1. RbLiLaCl5 (C2/c): ML-HSE06 predicted smallest direct gap 6.3 eV
2. Rb2(SH)(SeH) (Pm): ML-HSE06 predicted smallest direct gap 4.0 eV
3. Cs2ZnCd2Te4 (Ibam): ML-HSE06 predicted smallest direct gap 2.6 eV
4. Tl3LaCe2S6 (C2/m): ML-r2SCAN+rVV10 predicted smallest direct gap 0.9 eV
5. K3CuF6 (P-1): ML-r2SCAN+U predicted smallest direct gap 2.4 eV
6. K3Ta(O2)4 (I-42m): ML-r²SCAN predicted smallest direct gap 4.1 eV
7. K4InVMo2O12 (C2/m): ML-r²SCAN predicted smallest direct gap 3.6 eV
8. Zr2N2S (I4/mmm): ML-HSE06 predicted smallest direct gap 2.6 eV